Estimates, from a fitted model

Columns: ML-estimated lattice constant c [ångströms]; ML-estimated modulus of elasticity [GPa]; ML-estimated modulus of compression [GPa]
tetragonal CuGd2V (I-42d) | 7.08 63 55
GaCoBi2O6 (R-3c) | 10.28 128 99
trigonal SrAlGe0.5Si0.5H (P3m1) | 5.03 84 47.8
Nb0.64Mo0.36B2 (P6/mmm) | 4.013 520 288
trigonal Bi2Cu2Li (P-3m1) | 8.52 44.4 49.5
tetragonal Cu1.21Al0.79Se1.9 (I-42d) | 10.27 71 72
tetragonal CeAlSi0.16Ge0.84 (I41md) | 15.82 129 84
Zn2Al2Se5 (P-3m1) | 18.30 58 45.5
Rb0.4Cs1.6PdC2 (P-3m1) | 5.50 32.1 28.7
rhombohedral LiCo0.98Ca0.02O2 (R-3m) | 15.41 233 163
rhombohedral CoNaTe2 (R-3m) | 15.08 56 41.3
rhombohedral Bi0.25Sb0.75 (R-3m) | 15.61 52 38.6
NaLiS (P4/nmm) | 6.17 57 36.0
trigonal CdNi10P3 (P-3m1) | 4.599 178 179
trigonal Cs2N2Pt (P-3m1) | 7.68 31.2 26.7
tetragonal Co2Ge2Lu (I4/mmm) | 9.97 181 136